A fitted model's guesses for real and hypothetical materials:

ML-r2SCAN run on orthorhombic Ta6RhIr5 [Immm] finished: interband ε2 (1.25 eV) = 7.8
ML-r2SCAN shifted to the HSE06 gap run on cubic MgAl4S7 [F-43m] finished: efficiency of an ideal solar cell 0.5 μm thick by direct absorption = 0.4 %
ML-r2SCAN run on orthorhombic Li2Zr3O7 [Pbcm] finished: widest phonon gap = 11 cm-1
ML-r2SCAN run on Co2Ge [Pnma] finished: rms Fermi velocity = 2.64 ×10⁵ m/s
ML-r2SCAN run on cubic NbMn2 [Fd-3m] finished: unscreened plasma energy of free electrons = 2.16 eV
ML-r2SCAN run on Sn4O(SbO4)2 [P21/c] finished: mean longitudinal polar phonon = 48.7 meV
ML-r2SCAN run on triclinic Hg3Nb2Au2 [P-1] finished: resistivity times mean free path along best axis = 11.5 ×10⁻¹⁶ Ω m²
ML-r2SCAN run on trigonal Nb3Zn3Ni4P [P-3m1] finished: reflectance (550 nm) = 54.8 %
ML-r2SCAN+rVV10 run on TiN (001) on a Ta-terminated Ta2B (001) substrate (remark: this method failed a lab check) finished: work of adhesion (at most twice the metal's surface energy) = 3.21 J/m²
ML-r2SCAN run on KCuF4 [I4/mcm] finished: distance to the next valence band = 0.000 eV
ML-r2SCAN+rVV10 run on Fr2PbSCl5 [I4mm] finished: electron mass (in the ab plane) = 2.11 m_e
ML-r2SCAN+rVV10 with HSE06 band edges run on orthorhombic RbKS [Pnma], interstitial rubidium (Rb_i), under the most favorable growth conditions for the defect (remark: further charges may be stable) finished: formation energy with Fermi level at valence band top (charge +1) = -0.93 eV